monoclinic PdPtSr2 (P21/m); ML-r²SCAN; Drude plasma frequency 1.55 eV
C13H10LuF2N3 (Cc); ML-r2SCAN+rVV10; effective hole mass 7.6 m₀
LaScO3/LaLuO3 heterojunction, strained to BaSnO3 (001); an ML model of a dielectric-dependent hybrid + SOC (remark: this method failed a lab check); band offset CBM(LaLuO3) − CBM(LaScO3) 0.85 eV
Al2W3N6 (P6322); ML-r²SCAN (remark: without LO-TO splitting); highest phonon wavenumber at q = 0 (without LO–TO splitting) 796 cm-1
(SnO2)0.675(B2O3)0.183(CaO)0.142 glass; ML-r2SCAN+rVV10 (remark: a learned potential made the glass); material density 5.12 g/cm³
Sr2NdNi2NbO8 (I4/mcm), (001) surface, from the bulk band edges; ML-HSE06 (remark: 4f levels left out); VBM depth below vacuum 4.43 eV
P-421c Pd4Se(100)/R-3m BaSiF6(10-10) interface; ML-r2SCAN+rVV10 (remark: this method failed a lab check); interface separation energy 0.43 J m-2
tetragonal InRu4Sn6 (P4mm); ML-r²SCAN; K0 130 GPa
tetragonal Ag8Mn2Se10Yb (I-42m); ML-r2SCAN+D4; shear modulus 8.8 GPa
BeSn deposited on a-HfO2; ML-r²SCAN (remark: a learned potential made the glass; this method failed a lab check); effective workfunction Φ_eff 3.68 eV
monoclinic cesium hexachlorotungstate(V) (C2/c), (1 0 0) facet; ML-r2SCAN+rVV10; VBM depth below vacuum 6.01 eV
amorphous Zr51Al37Si6Mg6 oxynitride with 5% N; ML-r²SCAN (remark: a learned potential made the glass); static k value 16.3